Estimated by a model fitted to DFT

hcp Tl(10-10)/monoclinic Te$_2$O$_5$(001) interface by ML-predicted r²SCAN+rVV10 (remark: this method failed a lab check: work of separation) → work of separation 0.97 J/m²
cubic MgAg(100)/tetragonal MnF$_2$(100) interface by ML-predicted r²SCAN+rVV10 (remark: this method failed a lab check: work of separation) → work of separation 1.47 J/m²
P63/mmc AlTi4N3(0001) on P42/mnm TaO2(100) by ML-predicted r²SCAN+rVV10 → work of separation 4.35 J/m²
cubic DyH$_2$(111)/WC-type ZrTe(10-10) interface by ML-predicted r²SCAN+rVV10 → work of separation 1.1 J/m²
hexagonal Sm(0001)/CsCl-type TmTl(100) interface by ML-predicted r²SCAN+rVV10 → work of separation 2.26 J/m²
hcp Os(0001)/trigonal SrMg$_2$As$_2$(10-11) interface by ML-predicted r²SCAN+rVV10 (remark: this method failed a lab check: work of separation) → work of separation 1.48 J/m²
rhombohedral Ni$_3$S$_2$(21-31)/tetragonal LaCuOS(101) interface by ML-predicted r²SCAN+rVV10 (remark: this method failed a lab check: work of separation) → work of separation 1.11 J/m²
Cu3Au(111) on Y2Si2O7(111) (thortveitite structure) by ML-predicted r²SCAN+rVV10 (remark: this method failed a lab check: a work of adhesion's change between two substrates) → work of separation 0.81 J/m²
AlB2-type YSi$_2$(11-20)/CsCl-type HoHg(111) interface by ML-predicted r²SCAN+rVV10 → work of separation 1.99 J/m²
orthorhombic ScGe(010)/cubic Nb$_3$Sn(110) interface by ML-predicted r²SCAN+rVV10 → work of separation 2.91 J/m²
cubic ScAl$_3$(100)/body-centered tetragonal In(101) interface by ML-predicted r²SCAN+rVV10 → work of separation 1.48 J/m²
Al(001)/PbO(001) interface by ML-predicted r²SCAN+rVV10 (remark: this method failed a lab check: a work of adhesion's change between two substrates) → work of separation 0.4 J/m²
CsCl-type TbZn(111)/hexagonal MoC(11-20) interface by ML-predicted r²SCAN+rVV10 → work of separation 3.73 J/m²
fcc Ni(100)/cubic AuZn(111) interface by ML-predicted r²SCAN+rVV10 → work of separation 3.23 J/m²
P4/nmm NaMgAs(001) on Pmna PdP2O6(010) by ML-predicted r²SCAN+rVV10 → work of separation 0.96 J/m²
cubic BaMoO$_3$(100)/WC-type MoP(0001) interface by ML-predicted r²SCAN+rVV10 → work of separation 3.97 J/m²
oP$_{10}$-CrB$_4$(101)/PbFCl-type NdOCl(001) interface by ML-predicted r²SCAN+rVV10 (remark: this method failed a lab check: work of separation) → work of separation 0.62 J/m²
Ruddlesden-Popper Ca$_3$Ti$_2$O$_7$(100)/cubic ScF$_3$(110) interface by ML-predicted r²SCAN+rVV10 → work of separation 0.89 J/m²
oP$_{10}$-CrB$_4$(100)/rhombohedral MoS$_2$(0001) interface by ML-predicted r²SCAN+rVV10 (remark: this method failed a lab check: work of separation) → work of separation 1.84 J/m²
rhombohedral Bi(0001)/tetragonal CuAlSe$_2$(110) interface by ML-predicted r²SCAN+rVV10 (remark: this method failed a lab check: work of separation) → work of separation 0.35 J/m²
cubic CaO(100)/orthorhombic AlGaN$_2$(100) [wurtzite (11-20)] interface by ML-predicted r²SCAN+rVV10 → work of separation 1.06 J/m²
cubic AgSbF$_6$(100)/cubic Mg$_3$NF$_3$(100) interface by ML-predicted r²SCAN+rVV10 → work of separation 1.13 J/m²
Hf(0001)/Y-terminated YB$_2$(11−21) interface by ML-predicted r²SCAN+rVV10 (remark: this method has passed no lab check, and failed one on pairs that react) → work of separation 2.36 J/m²
fcc Co(111)/tetragonal BaNb$_4$O$_6$(001) interface by ML-predicted r²SCAN+rVV10 → work of separation 1.81 J/m²
F-43m BeTe(111)A on P4/mmm K2PdCl4(100) by ML-predicted r²SCAN+rVV10 → work of separation 0.21 J/m²
hexagonal Zr(0001)/tetragonal Co$_2$B(211) interface by ML-predicted r²SCAN+rVV10 → work of separation 4.78 J/m²
cubic AlAs(110)/rhombohedral RbDyS$_2$(0001) interface by ML-predicted r²SCAN+rVV10 → work of separation 0.18 J/m²
I-42d MgGeP2(001) on P-3m1 CaCd2Sb2(0001) by ML-predicted r²SCAN+rVV10 → work of separation 0.91 J/m²
tetragonal TiAlN$_2$(001) [rock salt (100)]/C49 ZrSi$_2$(001) interface by ML-predicted r²SCAN+rVV10 → work of separation 2.28 J/m²
Fm-3m ZrN(100) on Pmn21 AgCd2GaS4(100) by ML-predicted r²SCAN+rVV10 (remark: this method failed a lab check: work of separation) → work of separation 1.32 J/m²
orthorhombic ScGe(001)/hexagonal Ru(10-10) interface by ML-predicted r²SCAN+rVV10 → work of separation 3.65 J/m²
fcc Ni(111)/orthorhombic FeSe$_2$(001) interface by ML-predicted r²SCAN+rVV10 (remark: this method failed a lab check: work of separation) → work of separation 2.6 J/m²